Properties predicted by machine learning (not simulated directly)

Formula, Symmetry, Functional, Average elastic wave velocity vm [km s⁻¹]
LiTeI, P42/mmc, ML-r2SCAN+rVV10, 1.8
ScTeSeS, P21/m, ML-r2SCAN+rVV10, 2.1
RbCa2Nb3O10, No. 15, ML-r2SCAN meta-GGA, 3.1
LuOs2P10, No. 63, ML-r2SCAN meta-GGA, 4.2
CoBi3, No. 166, ML-r2SCAN meta-GGA, 1.3
NaSr6Mg23, No. 71, ML-r2SCAN meta-GGA, 3.2
Si6BiAsN6O2, P21/c, ML-r2SCAN meta-GGA, 3.9
HfPt6Al, No. 123, ML-r2SCAN meta-GGA, 2.6
YPtAl, No. 62, ML-r2SCAN meta-GGA, 2.4
Hf2PtIn, No. 123, ML-r2SCAN meta-GGA, 2.2
Ba2CoPt3, R-3m, ML-r2SCAN meta-GGA, 1.9
Pb4O2(SO4)(OH)2, P-1, ML-r2SCAN+rVV10, 1.5
Sr5Li3Tl2VO16, No. 74, ML-r2SCAN+U, 3.3
La4Mg2AlGaIr4, No. 164, ML-r2SCAN meta-GGA, 1.9
Au2TaF3, No. 139, ML-r2SCAN meta-GGA, 1.5
Y5Nb2Sn3W5, P-6m2, ML-r2SCAN meta-GGA, 2.6
Pd2AgAu5, No. 55, ML-r2SCAN meta-GGA, 1.6
Hf4SiN3, P63/mmc, ML-r2SCAN meta-GGA, 3.5
RhAlSb, No. 216, ML-r2SCAN meta-GGA, 2.5
Zr2Ta3Ge4, Pnma, ML-r2SCAN meta-GGA, 3.3
LaSr2Zn4, No. 198, ML-r2SCAN meta-GGA, 1.9
BaPdPtBi2, I4/mmm, ML-r2SCAN+rVV10, 1.7
InGa14Al, No. 38, ML-r2SCAN meta-GGA, 1.5
Zn3TeO6, No. 146, ML-r2SCAN+U, 3.3
Dy2In48Pd4Pt21, Cmmm, ML-r2SCAN meta-GGA, 2.1
Ca2GaSn2, No. 12, ML-r2SCAN meta-GGA, 2.1
LaV2Ga6, No. 191, ML-r2SCAN meta-GGA, 3.4
MgZnSe2, No. 31, ML-r2SCAN+rVV10, 2.5
SrNdGaO4, No. 19, ML-r2SCAN meta-GGA, 3.5
YMoGe3, P63/mmc, ML-r2SCAN meta-GGA, 3.2
SrZnO2, No. 62, ML-r2SCAN+U, 3.4
La3Nb2Pd3W2, R-3m, ML-r2SCAN meta-GGA, 2.1